Estimates, from a fitted model

Columns: ML-estimated formation enthalpy [eV/atom]; ML-estimated total thermal conductivity [W/(m K)]
Hf2Ga3Co4 | -0.52, 20.3
barium europium bromide (Ba₂EuBr₇) | -2.37, 0.78
ZrRh2 [P6/mmm] | -0.69, 13.1
AuSI | 0.01, 1.06
cobalt iridium oxide (CoIrO₄) | -0.95, 13.3
Ba₀.₉₅Pb₀.₀₅AsF₇ | -2.95, 1.39
rhenium bromide (ReBr₄) | -0.47, 1.33
Ti2HgI2Br8 | -1.05, 0.469